Q: What does ML-r²SCAN give for Mn₄AlIr₅ (P4/mmm, no. 123)?
A: The real relative permittivity (n² − k²) at 633 nm is 5.

Task: estimate the ML-r2SCAN+U result for Cs₂LiMgO₄ (Cmc2₁, no. 36) (at 300 K).
Answer: ρc_v 1.9 MJ/(m³ K)

Q: What does ML-r²SCAN give for Mg₃LiAl₃Sn₂ (P6̄2m, no. 189)?
A: The shear sound velocity is 2.5 km s⁻¹.

Q: What does ML-r2SCAN+rVV10 give for K₃Ce₃GeS₉ (R3̄m, no. 166) (at 300 K)?
A: The ρc_v is 1.4 MJ/(m³ K).

Q: What does ML-r2SCAN+rVV10 give for Dy₂SeS₂ (R3̄m, no. 166) (remark: 4f levels left out)?
A: The predicted Eg^dir (with SOC) is 2.9 eV.

Q: What does ML-r2SCAN+rVV10 give for Ba4BiTe3 (Pm-3m)?
A: The cohesive energy (E_coh) is 4.1 eV atom⁻¹.

Q: What does ML-r²SCAN give for CaGdPt (Pnma)?
A: The avg. Im ε_inter for λ from 800 to 2500 nm is 30.

Q: What does ML-r2SCAN + SOC give for NaVF₆ (R3̄m, no. 166)?
A: The conduction-band spin splitting Δc is 0 meV.

Task: estimate the ML-r²SCAN result for Cs₆Rb₂NaSc₃F₁₈ (P1̄, no. 2).
Answer: non-SOC r2SCAN band gap 7.4 eV

Q: What does ML-r2SCAN + SOC give for ordered Cs₀.₅K₂Rb₀.₅MgCl₅ (Ama2, no. 40)?
A: The CB spin-splitting coefficient α is 0.068 eV Å.

Q: What does ML-r²SCAN give for Co₂MnFeB₃ (Cmcm, no. 63)?
A: The magnitude of the spin polarisation of the Fermi-level density of states is 16 %.

Task: estimate the ML-r²SCAN result for Ca₂SiNi₇Au₅ (Pmmm, no. 47).
Answer: Fermi-level density of states g(EF) in the presence of SOC 0.61 per eV per atom

Q: What does ML-r2SCAN+U give for Al₂ZnCr₂AgF₁₅ (C2/c, no. 15) (at 300 K)?
A: The v_median of heat-carrying phonons is 2.2 km s⁻¹.

Q: What does ML-r2SCAN shifted to the HSE06 gap give for Ca₄Ta₂O₉ (P3̄c1, no. 165)?
A: The no(589 nm) is 1.9.

Q: What does ML-r²SCAN give for La2AgAu3Si4 (P-4m2)?
A: The unscreened Drude plasma frequency ħω_p is 4.1 eV.

Task: estimate the ML-r²SCAN result for Sr3La6Mg6Sc3SiSb2 (P63/m).
Answer: Im ε_inter at ħω = 0.75 eV 41